Estimates, from a fitted model

Columns: ML-estimated band gap [eV]; ML-estimated volume per atom [Å³ per atom]; ML-estimated thermal conductivity κ [W m⁻¹ K⁻¹]; ML-estimated formation enthalpy [eV per atom]
Sn0.97Cu0.03S2: 2.0 22.7 3.8 -0.51
Al0.7B0.3As0.35P0.65: 2.0 18.40 19 -0.50
CoNd2SrS5: 1.3 22.0 1.1 -1.94
Ag2Ti0.98La0.02WO6: 2.8 12.60 1.1 -1.91
La3CO6: 4.9 15.07 2.5 -3.30
Ga2Ba6GeSe11: 2.1 29.8 0.69 -1.68
Ca2Rb8Ge2S3O16: 5.2 17.36 0.9 -2.15
Rb0.96Cs0.04LuS2: 4.0 26.3 2.6 -2.09